Properties predicted by machine learning for materials that may not exist (not simulated directly):

Calculations on Fd-3m Ge(110) on Pbca HfO2(001) with ML-r2SCAN+rVV10 with HSE06 band edges yield a hole barrier from the film into the substrate of 4.52 eV.
Calculations on In0.5Al0.5P/In0.0625Ga0.9375As0.875P0.125 on Ge(110) with ML-HSE06 + spin-orbit coupling (remark: this method failed a lab check) yield a hole barrier from the first layer into the second layer of -0.72 eV.